Surrogate-model predictions for real and hypothetical materials (not simulated directly)

a-Se33As29Te27Ge11
functional: ML-r2SCAN with HSE06's shift
remark: a learned potential made the glass; this method failed a lab check
predicted Tauc gap: 1.1 eV

a-Te39Ge33S28
functional: ML-r2SCAN with HSE06's shift
remark: a learned potential made the glass; this method failed a lab check
predicted Tauc gap: 0.8 eV